Rough figures, taken from calculations and perturbed at random

Calculations on As on N's site next to C on N's site in wurtzite GaN [P63mc] with approximate HSE06 yield a transition level above valence band (+3/+2) of -0.24 eV. With approximate HSE06, we obtain for the ($\mathrm{N_{O}}$ + $\mathrm{Sr_{Hf}}$) complex in ordered Hf$_{0.5}$Zr$_{0.5}$O$_{2}$ [Pc] (chemically ordered alloy) a transition level above valence band (-1/-3) of 2.71 eV. With approximate HSE06, we obtain for the ($\mathrm{C_{Al}}$ + $\mathrm{H_{i}}$) complex in alpha-aluminium oxide (remark: C_Al–H_i(-2) has rearranged away from the named sites) a transition level above valence band (0/-2) of 5.71 eV. With approximate HSE06, we obtain for the ($\mathrm{Au_{Si}}$ + $\mathrm{Ga_{Si}}$) complex in elemental silicon (remark: at or just beyond a band edge in HSE06) a transition level above valence band (+2/+1) of -0.01 eV. Calculations on B on Al's site next to a vacancy of N in wurtzite AlN [P63mc] with approximate HSE06 (remark: B_Al–v_N can rearrange into a lower defect) yield a transition level above valence band (+3/+2) of 1.23 eV. With approximate HSE06, we obtain for the ($\mathrm{Be_{C}}$ + $\mathrm{Be_{C}}$) complex in diamond (carbon) a transition level above valence band (+1/0) of 0.35 eV. With approximate HSE06, we obtain for the ($\mathrm{F_{O}}$ + $\mathrm{V_{Zr}}$) complex in monoclinic zirconium oxide [P2$_{1}$/c] (remark: the host may rearrange around F_O–v_Zr(0); F_O–v_Zr can rearrange into a lower defect) a transition level above valence band (0/-3) of 1.88 eV. Calculations on the ($\mathrm{Sn_{Si}}$ + $\mathrm{V_{O}}$) complex in low quartz (silicon dioxide) with approximate HSE06 yield a transition level above valence band (0/-1) of 6.53 eV. Calculations on Mg on Hf's site next to Sr on Hf's site in HfO2 [Pca21] with approximate HSE06 (remark: the host may rearrange around Mg_Hf–Sr_Hf(0); the host may rearrange around Mg_Hf–Sr_Hf(-2)) yield a transition level above valence band (0/-2) of 1.52 eV. With approximate HSE06, we obtain for the ($\mathrm{Li_{Ga}}$ + $\mathrm{V_{O}}$) complex in beta-gallia [C2/m] a transition level above valence band (0/-2) of 3.7 eV. Calculations on the ($\mathrm{C_{O}}$ + $\mathrm{Zr_{In}}$) complex in bixbyite indium sesquioxide with approximate HSE06 (remark: C_O–Zr_In(+2) has rearranged away from the named sites) yield a transition level above valence band (+2/0) of 1.9 eV. Calculations on C on N's site next to C on Si's site in beta-Si3N4 [P63/m] with approximate HSE06 yield a transition level above valence band (+1/0) of 1.07 eV. With approximate HSE06, we obtain for the ($\mathrm{Ti_{Si}}$ + $\mathrm{V_{Si}}$) complex in 4H-carborundum [P6$_{3}$mc] (remark: Ti_Si–v_Si(-1) can rearrange into a lower defect; Ti_Si–v_Si can rearrange into a lower defect) a transition level above valence band (-1/-2) of 2.37 eV. With approximate HSE06, we obtain for the ($\mathrm{Sn_{Ga}}$ + $\mathrm{F_{i}}$) complex in indium gallium zinc oxide [P2/m] (chemically ordered alloy) a transition level above valence band (+1/0) of 0.62 eV. Calculations on the ($\mathrm{Ca_{Y}}$ + $\mathrm{Ge_{Y}}$) complex in cubic yttrium(III) oxide with approximate HSE06 (remark: some electrons of Ca_Y–Ge_Y(-3) may be the host's own; some electrons of Ca_Y–Ge_Y(-4) may be the host's own) yield a transition level above valence band (-3/-4) of 5.23 eV. Calculations on S on N's site next to a vacancy of N in BN [F-43m] with approximate HSE06 (remark: S_N–v_N(0) can rearrange into a lower defect; S_N–v_N(-2) can rearrange into a lower defect; S_N–v_N(-2) has rearranged away from the named sites; S_N–v_N can rearrange into a lower defect) yield a transition level above valence band (0/-2) of 5.52 eV. Calculations on the ($\mathrm{Cl_{S}}$ + $\mathrm{N_{S}}$) complex in 2H-molybdenum(IV) sulfide [P6$_{3}$/mmc] with approximate HSE06 yield a transition level above valence band (0/-1) of 1.33 eV.